Estimated by a model fitted to DFT

Within surrogate HSE, interstitial Be next to interstitial H in zinc-blende SiGe (space group F-43m) (an ordered alloy) is found to have a pairing energy for neutral pair from neutral constituents (positive = bound) of 1.18 eV.
A Zr monovacancy paired with As incorporated on the O sublattice (V_{Zr}–As_{O}) in monoclinic zirconium dioxide (space group P2_1/c) was studied in estimated HSE, where its pairing energy for As_{O}^••• + V_{Zr}^× → (As_{O}-V_{Zr})^••• (positive = bound) equals 8.08 eV.
Fe incorporated on the Al sublattice paired with F incorporated on the As sublattice (Fe_{Al}–F_{As}) in aluminum arsenide was studied in ML-estimated HSE, where its pairing energy for neutral pair from neutral constituents (positive = bound) equals 1.12 eV.
The K interstitial paired with Zr incorporated on the Hf sublattice (K_{i}–Zr_{Hf}) in ferroelectric orthorhombic hafnia was studied in ML-estimated HSE, where its pairing energy for neutral pair from neutral constituents (positive = bound) equals 0.5 eV.
La on Cu's site next to interstitial Mn in Cu2O (space group Pn-3m) was studied in surrogate HSE, where its pairing energy for Fermi level at the conduction band minimum (positive = bound) equals 0.53 eV.
Within ML-estimated HSE, P incorporated on the Si sublattice paired with In incorporated on the C sublattice (P_{Si}–In_{C}) in 3C-silicon carbide (space group F-43m) is found to have a pairing energy for In_{C}^× + P_{Si}^• → (In_{C}-P_{Si})^• (positive = bound) of 0.89 eV.
The Ni interstitial paired with Mg incorporated on the Al sublattice (Ni_{i}–Mg_{Al}) in alpha-aluminum oxide (space group R-3c) was studied in estimated HSE, where its pairing energy for Mg_{Al}′ + Ni_{i}^• → (Mg_{Al}-Ni_{i})^× (positive = bound) equals 0.66 eV.
Within surrogate HSE, a substitutional O atom paired with a substitutional Bi atom (O_{C}–Bi_{C}) in diamond (carbon) is found to have a pairing energy for Fermi level at the valence band maximum (positive = bound) of 1.62 eV.
W incorporated on the In sublattice paired with Se incorporated on the O sublattice (W_{In}–Se_{O}) in bixbyite indium(III) oxide (space group Ia-3) was studied in ML-estimated HSE, where its pairing energy for Se_{O}^•• + W_{In}^••• → (Se_{O}-W_{In})^••••• (positive = bound) equals -1.54 eV.
P incorporated on the Ga sublattice paired with Fe incorporated on the Ga sublattice (P_{Ga}–Fe_{Ga}) in monoclinic gallium(III) oxide was studied in ML-HSE, where its pairing energy for Fe_{Ga}^× + P_{Ga}^•• → (Fe_{Ga}-P_{Ga})^•• (positive = bound) equals 0.07 eV.
Within estimated HSE, Te incorporated on the O sublattice paired with Cd incorporated on the Mg sublattice (Te_{O}–Cd_{Mg}) in magnesium oxide is found to have a pairing energy for Cd_{Mg}^• + Te_{O}^••• → (Cd_{Mg}-Te_{O})^•••• (positive = bound) of 0.01 eV.
Within ML-estimated HSE, C on O's site next to Zn on Si's site in alpha-quartz SiO2 (space group P3221) is found to have a pairing energy for C_{O}^× + Zn_{Si}′ → (C_{O}-Zn_{Si})′ (positive = bound) of 2.7 eV.